Estimates, from a fitted model

Columns: ML-estimated band gap [electron volts]; ML-estimated mean atomic volume [Å³ per atom]; ML-estimated bulk modulus B [gigapascals]; ML-estimated highest zone-centre phonon frequency [cm⁻¹]; ML-estimated Debye characteristic temperature [K]
Bi3PSeBr2O15 | 3.80 14.8 50 1034 249
Cs3Sb0.51Bi1.49Br9 | 2.46 38 13 203 124
Cs2TeSe2 | 1.36 39 16 218 136
Cs2Te0.9O0.1Cl6 | 2.71 31 12 345 134
GaN0.9999C0.0001 | 3.37 11.5 210 687 636
Rb2PbSe1.85Ge0.15O8 | 3.99 16.4 36 868 240
BiOCl0.6Br0.4 | 2.94 19.4 50 507 188
LiCdNO3 | 3.42 12.2 46 1151 290